# Neural-network predictions for known or invented materials (not first-principles results)

AlMg electrode on a-HfO2, with 7 O/nm² at the interface by ML-r²SCAN (remark: a learned potential made the glass) → work of separation with slabs frozen at the interface geometry 3.6 J m-2
Pt3Cd electrode on a-HfO2 by ML-r²SCAN (remark: a learned potential made the glass) → work of separation with slabs frozen at the interface geometry 1.4 J m-2
CdW electrode on a-HfSiO4 by ML-r²SCAN (remark: a learned potential made the glass) → work of separation with slabs frozen at the interface geometry 0.5 J m-2
crystalline Cu3Ni electrode on a-HfO2 by ML-r²SCAN (remark: a learned potential made the glass) → work of separation with slabs frozen at the interface geometry 1.1 J m-2
Ta3Ba electrode on a-SiO2 by ML-r²SCAN (remark: a learned potential made the glass) → work of separation with slabs frozen at the interface geometry 2.1 J m-2
largely disordered Al3Cd electrode on a-Al2O3, with 4.5 O/nm² at the interface by ML-r²SCAN (remark: a learned potential made the glass) → work of separation with slabs frozen at the interface geometry 2.7 J m-2
V3Nb electrode on a-HfO2, with 4.5 O/nm² at the interface by ML-r²SCAN (remark: a learned potential made the glass) → work of separation with slabs frozen at the interface geometry 3.4 J m-2
IrNi electrode on a-Al2O3, with 7 O/nm² at the interface by ML-r²SCAN (remark: a learned potential made the glass) → work of separation with slabs frozen at the interface geometry 1.7 J m-2